Surrogate-model predictions for possibly hypothetical materials

Formula & Functional & Remark & Electron barrier [eV] \\
\hline
single-layer Bi2Te3/Rh(100) interface & ML-r2SCAN+rVV10 with HSE06 band edges & this method failed a lab check & -0.51 \\